Machine-learning estimates for known or invented materials:

## Co3W in contact with a-SiO2
ML-DFT (r2SCAN) results
remark: a learned potential made the glass; this method failed a lab check
gate electrode EWF: 4.26 eV

## Co3Nb in contact with a-ZrO2
ML-DFT (r2SCAN) results
remark: a learned potential made the glass; this method failed a lab check
gate electrode EWF: 4.20 eV

## Ti3Au on amorphous ZrO2
ML-DFT (r2SCAN) results
remark: a learned potential made the glass; this method failed a lab check
gate electrode EWF: 3.80 eV

## Nb3Rh in contact with a-Al2O3
ML-DFT (r2SCAN) results
remark: a learned potential made the glass; this method failed a lab check
gate electrode EWF: 3.95 eV

## crystalline MoTaC2 in contact with a-SiO2
ML-DFT (r2SCAN) results
remark: a learned potential made the glass; this method failed a lab check
gate electrode EWF: 4.11 eV

## NiY in contact with a-SiO2
ML-DFT (r2SCAN) results
remark: a learned potential made the glass; this method failed a lab check
gate electrode EWF: 3.18 eV

## Be3Bi in contact with a-Al2O3
ML-DFT (r2SCAN) results
remark: a learned potential made the glass; this method failed a lab check
gate electrode EWF: 3.66 eV

## Pb3Pt in contact with a-HfO2, with 7 O/nm² at the interface
ML-DFT (r2SCAN) results
remark: a learned potential made the glass; this method failed a lab check
gate electrode EWF: 5.05 eV